Crystal, Symmetry, Case, Method, Remark, Result
rhombohedral Ag1 Cu1 F3, R3m, -, ML-r2SCAN, -, shear modulus μ 18 GPa
monoclinic Cs2 K4 S11 Ta3 Te4, C2, -, ML-r2SCAN+rVV10, -, electron band mass 3 m_e
amorphous Si15Ge17S68, -, -, ML-r2SCAN+D3, a learned potential made the glass, formation energy -0.4 eV atom⁻¹
(011̄1)-oriented trigonal In1 Na3 Ni2 Pd3 Sb6 surface, P3̄m1, -, ML-r2SCAN+rVV10, -, specific surface energy 0.7 J/m^2
(103)-oriented tetragonal Au2 Pd1 surface, I4/mmm, -, ML-RPBE, -, RPBE adsorption energy of CO -1.1 eV
tetragonal As1 F1 Sr1 Zn1, P4/nmm, "Cu atom occupying a Sr lattice site, in the growth environment that most promotes this defect", ML-r2SCAN with HSE06 band edges, further charges may be stable, E_form (EF at midgap) 1.5 eV
amorphous Ge39Se45S16, -, -, ML-r2SCAN with HSE06's shift, a learned potential made the glass; this method failed a lab check, estimated optical band gap Eg from the Tauc plot 1.4 eV
monoclinic N4 Si1 W1 Zn1, P2₁, -, ML-HSE06, -, estimated band gap Eg 3.4 eV
tetragonal Ba1 Mg7 O12, P4̄, -, ML-r2SCAN+U, -, estimated band gap Eg 3.3 eV
tetragonal Nb1 O2, I4₁/a, "neutral missing Nb atom, Nb-rich chemical potentials", ML-r2SCAN, -, energy of formation 2.2 eV
Hf2Cu2Zn, R3m, -, ML-HSE06+D3, -, estimated band gap Eg 0.0 eV
amorphous B0.7Ga0.3O1.5 on Ge, -, -, ML-r2SCAN with hybrid band edges, a learned potential made the glass; this method failed a lab check, conduction-edge offset (insulator relative to the semiconductor) 3.1 eV
Gd16Mn15PO55N, Pm, -, ML-r2SCAN, -, estimated band gap Eg 0.7 eV
Al6Ge2Te9S2, P4bm, "interstitial H, in the growth that favours it most", ML-r2SCAN with HSE06 band edges, further charges may be stable, E_form (EF at midgap) 1.3 eV
amorphous Zn0.9Hf0.1S1.1 on Si, -, -, ML-r2SCAN with hybrid band edges, a learned potential made the glass; this method failed a lab check, conduction-edge offset (insulator relative to the semiconductor) 1.2 eV
orthorhombic Ac1 H1 S2, Pnma, -, ML-HSE06, -, estimated band gap Eg 3.7 eV